Estimated by a model fitted to DFT

Crystal; Functional; Remark; Result
P-3m1 Sc2C(0001) on Immm CsO(010); ML-estimated r²SCAN+rVV10; this method failed a lab check: work of separation; work of interfacial separation 3.9 J/m²
R-3m Bi2Te3(0001) on F-43m BeTe(111)A; ML-estimated r²SCAN+rVV10; -; work of interfacial separation 0.7 J/m²
Li(110) on HfO2(110) (polar orthorhombic hafnia structure); ML-estimated r²SCAN+rVV10; this method failed a lab check: a work of adhesion's change between two substrates; work of separation (WoS) 1.6 J/m²
Rh2P(110) covered by YbHg(100); ML-estimated r²SCAN+rVV10; -; work of interfacial separation 3.1 J/m²
K2O(111) covered by LuMg(100); ML-estimated r²SCAN+rVV10; this method failed a lab check: work of separation; work of interfacial separation 1.3 J/m²
Fd-3m HfW2(100) on P-43m Cu3NbS4(110); ML-estimated r²SCAN+rVV10; this method failed a lab check: work of separation; work of interfacial separation 2.7 J/m²
GaAs(111)A covered by CrB(111); ML-estimated r²SCAN+rVV10; this method failed a lab check: work of separation; work of interfacial separation 1.5 J/m²
Sr2Sn(001) covered by CaCd2P2(10-11); ML-estimated r²SCAN+rVV10; -; work of interfacial separation 0.9 J/m²
P4/mbm Nb3B2(100) on Cmce KO(010); ML-estimated r²SCAN+rVV10; this method failed a lab check: work of separation; work of interfacial separation 4.7 J/m²
I4/m Nb5Te4(100) on P4/nmm LaOF(100); ML-estimated r²SCAN+rVV10; this method failed a lab check: work of separation; work of interfacial separation 0.3 J/m²
WS2(0001) covered by NaRhO2(0001); ML-estimated r²SCAN+rVV10; -; work of interfacial separation 0.7 J/m²
Ru2Si(010) covered by PrB6(111); ML-estimated r²SCAN+rVV10; -; work of interfacial separation 2.8 J/m²